amorphous Fe59Co28B13 by ML-r2SCAN (remark: a learned potential made the glass) → density 7.78 g/cm³
melt-quenched amorphous niobium titanium zirconium oxide (Ti/(Nb+Ti+Zr) = 0.18, Zr/(Nb+Ti+Zr) = 0.08) by ML-r²SCAN with HSE06's shift (remark: a learned potential made the glass; this method failed a lab check) → predicted Tauc gap 4.14 eV
ML TiS3/Cr(110) interface by ML-r²SCAN+rVV10 with HSE06 band edges (remark: this method failed a lab check) → electron barrier -0.05 eV
Cl-doped W at 500 K by ML-r2SCAN → free energy of segregation to grain boundaries -2.81 eV